Machine-learning estimates, not calculations

compound & space group & case & method & result \\
\hline
c-In2O3 & - & Cl at a site normally held by O immediately neighbouring a vacant O site & ML-estimated HSE06 & binding energy of the neutral pair -0.05 eV \\
rutile SnO2 & P42/mnm & magnesium substituting for tin beside substitutional indium on the tin sublattice & ML-HSE06 & association energy for In_Sn(0) + Mg_Sn(0) → In_Sn–Mg_Sn(0) 1.04 eV \\
β-Si3N4 & - & Te on N's site next to interstitial C & estimated HSE06 & binding energy associated with Te_N(+1) + C_i(-2) → Te_N–C_i(-1) 2.47 eV \\
β-Ga2O3 & C2/m & Ba on the Ga site next to a Ga vacancy & ML-estimated HSE06 & energy lowering upon pairing, Ba_Ga(-1) + v_Ga(-3) → Ba_Ga–v_Ga(-4) -0.12 eV \\
monoclinic HfO2 & P21/c & C occupying one O site adjacent to the Be-on-Hf substitution & estimated HSE06 & complex binding energy, Be_Hf(-2) + C_O(-2) → Be_Hf–C_O(-4) -0.96 eV \\
cubic BN & - & Si on the B sublattice as a nearest neighbour of substitutional Cu on the B site & surrogate HSE06 & complex binding energy with E_F at mid-gap 1.33 eV \\
wurtzite AlN & - & Sb on the Al sublattice as a nearest neighbour of the Y_Al substitutional defect & ML-predicted HSE06 & pair binding energy at total charge -1 0.42 eV \\
HfZrO4 & Pc & Fe replacing a Hf atom next to an extra, interstitial Cu atom, an ordered alloy & ML-predicted HSE06 & binding energy for E_F pinned at the conduction band's bottom 0.21 eV \\
wurtzite GaN & - & complex of an extra, interstitial Cu atom and a Li atom at an interstitial site & ML-estimated HSE06 & energy released by the reaction Cu_i(+2) + Li_i(+1) → Cu_i–Li_i(+3) -0.74 eV \\
tetragonal SrTiO3 & - & Ge on the Sr sublattice adjacent to the Si-on-Sr substitution & ML-estimated HSE06 & defect-pair binding energy for Ge_Sr(0) + Si_Sr(0) → Ge_Sr–Si_Sr(0) 0.5 eV \\
rhombohedral LaAlO3 & R-3c & nearest-neighbour pair of Sr occupying one La site and Cl at an interstitial site & estimated HSE06 & energy lowering upon pairing, Sr_La(-1) + Cl_i(+1) → Sr_La–Cl_i(0) 0.48 eV \\
InGaZnO4 & P2/m & S_O-Si_Ga complex, an ordered alloy & ML-predicted HSE06 & complex binding energy for total charge +3 -0.95 eV \\
wurtzite ZnO & P63mc & Nb_Zn-Sc_Zn complex & ML-HSE06 & binding energy of the +4 complex -1.26 eV \\
4H-SiC & - & nearest-neighbor pair of antimony replacing a silicon atom and a S_C substitution & surrogate HSE06 & binding energy of the complex formed via S_C(0) + Sb_Si(+1) → S_C–Sb_Si(+1) 0.63 eV \\
orthorhombic Si2N2O & - & Sc occupying one Si site as a nearest neighbour of a single Te atom replacing N & ML-HSE06 & binding energy (positive if they attract) (Sc_Si(+1) + Te_N(+2) → Sc_Si–Te_N(+3)) 2.51 eV \\
zinc-blende GaSb & - & single Ge atom replacing Ga as a nearest neighbour of the Ge-on-Ga substitution & estimated HSE06 & pair binding energy (Ge_Ga(+1) + Ge_Ga(+1) → Ge_Ga–Ge_Ga(+2)) -0.21 eV \\